{"formula": "Rb2CaV4O12", "sg": "P4/nbm, no. 125", "xc": "ML-r²SCAN", "estimated least direct gap slope with log volume [eV]": 0.2}
{"formula": "Rb6Sn2S7", "sg": "P212121", "xc": "ML-r²SCAN", "estimated least direct gap slope with log volume [eV]": -1.9}
{"formula": "SrYPSe", "sg": "R3m, no. 160", "xc": "ML-r2SCAN+rVV10", "estimated least direct gap slope with log volume [eV]": 2.3}
{"formula": "C8H8Cl2VN4", "sg": "I4122, no. 98", "xc": "ML-r2SCAN+rVV10", "estimated least direct gap slope with log volume [eV]": 0.6}
{"formula": "BiSb3S6", "sg": "P21/m, no. 11", "xc": "ML-r2SCAN+rVV10", "estimated least direct gap slope with log volume [eV]": -0.1}
{"formula": "CsKGeS3", "sg": "C2/c, no. 15", "xc": "ML-r2SCAN+rVV10", "estimated least direct gap slope with log volume [eV]": -0.2}
{"formula": "CsLaHgTe3", "sg": "Cmcm, no. 63", "xc": "ML-r2SCAN+rVV10", "estimated least direct gap slope with log volume [eV]": -0.1}
{"formula": "C9H8P4S", "sg": "P-1, no. 2", "xc": "ML-r2SCAN+rVV10", "estimated least direct gap slope with log volume [eV]": 0.8}